Properties predicted by machine learning for known or invented materials (not simulated directly).

CdRuF6 (Pca21) by ML-r2SCAN+U -> slope of ln(magnetic moment) vs. ln(volume) 0.03
Hf3TaV4Fe4 (P4mm, #99) by ML-r2SCAN -> longitudinal sound velocity v_L 4.66 km/s
VNi6Si (P4/mmm, #123) by ML-r2SCAN -> root-mean-square Fermi velocity 2.09 ×10⁵ m/s
BaSc4ZnTe8 (P21, #4) by ML-r2SCAN+rVV10 shifted to the HSE06 gap -> index of refraction along c at a wavelength of 589 nm 3.75